# Properties predicted by machine learning for possibly hypothetical materials (not calculations)

crystal, space group, method, hole mass (along c) [m_e]
MnB4O7, R-3m, ML-r²SCAN, 7